crystal, space group, case, functional, remark, result
Cu1 Fe1 Pt2, Fm3̄m, (331) facet, ML-DFT-r2SCAN, -, electron work function 4.8 eV
Ba1 Cu4 Pr4, Immm, "diffusion of interstitial Pr, path: the easiest", ML-r²SCAN on a learned potential's paths, -, E_mig 0.3 eV
Mg1 S6 Sm2 Ti1, C2/m, -, ML-DFT-r2SCAN, -, average electron effective mass 1.4 mₑ
Ga1 Rh2 Sb1 Ta2, I4̄2d, "(110) facet, from the bulk band edges", ML-DFT-HSE06, -, VBM depth below vacuum 4.7 eV
Ga1 S3 Tm1, Ama2, -, ML-HSE06+D3, 4f levels left out, estimated electronic band gap 3.0 eV
Cu1 Hf2 Na2 O6, P2₁/c, -, ML-r²SCAN+U, -, formation energy from the elements -2.8 eV/atom
amorphous (In₂O₃)₀.₂₉₉(ZnO)₀.₃₆₄(SnO₂)₀.₂₃₄(HfO₂)₀.₁₀₄, -, -, ML-r²SCAN+rVV10, a learned potential made the glass, energy of formation ΔEf -1.9 eV/atom
amorphous Ti0.9Sc0.1O1.95 on SiGe3, -, -, ML-r²SCAN with hybrid band edges, a learned potential made the glass; this method failed a lab check, ΔEc (barrier for electrons) 0.8 eV